Estimated by a model fitted to DFT

We ran ML-estimated r²SCAN+rVV10 on monoclinic Nb6C5(110)/trigonal SrMg2Bi2(0001) (remark: this method failed a lab check: work of separation) and found that its ideal work of separation (W_sep) is 2.02 J/m².

When Al3Sc(111) in contact with Nb-ended Nb2AlC(0001) is calculated with ML-estimated r²SCAN+rVV10 (remark: this method has passed no lab check, and failed one on pairs that react), the separation work is 3.93 J/m².

When Fm-3m Pb(111) on I4/mcm Ni2B(110) is calculated with ML-estimated r²SCAN+rVV10, the ideal work of separation (W_sep) is 2.81 J/m².

When calcium(001) in contact with lanthanum gallate (100) is calculated with ML-estimated r²SCAN+rVV10 (remark: this method failed a lab check: a work of adhesion's change between two substrates), the separation work is 2.18 J/m².

We ran ML-estimated r²SCAN+rVV10 on Im-3m Mo(110) on R-3m B6As(01-12) (remark: this method failed a lab check: work of separation) and found that its ideal work of separation (W_sep) is 3.94 J/m².

When tetragonal niobium tetratelluride (100)/cubic TmAu(110) is calculated with ML-estimated r²SCAN+rVV10, the ideal work of separation (W_sep) is 1.6 J/m².

We ran ML-estimated r²SCAN+rVV10 on orthorhombic cesium lead bromide (010)/rhombohedral potassium lutetium sulfide (10-14) and found that its ideal work of separation (W_sep) is 0.62 J/m².

We ran ML-estimated r²SCAN+rVV10 on R-3c Cr2O3(0001) on P63/mmc BaAgSb(0001) and found that its ideal work of separation (W_sep) is 1.64 J/m².